These calculated values have been blurred a little, so none is exact

approximate HSE06 run on monoclinic HfO2 [P21/c], Mg on Hf's site next to N on O's site finished: E(0/-3) − E_VBM = 2.59 eV
approximate HSE06 run on monoclinic ZrO2 [P21/c], nearest-neighbour pair of Cl on the O sublattice and Si on the Zr sublattice finished: transition level above valence band (+1/-1) = 5.06 eV
approximate HSE06 run on α-Al2O3, 1NN complex of C on the O sublattice with a single C atom replacing O (remark: C_O–C_O(+8) may not be converged; C_O–C_O(+6) may not be converged; the host may rearrange around C_O–C_O(+8); a level of C_O–C_O may be missing) finished: (+8/+6) level measured from the valence band maximum = -0.26 eV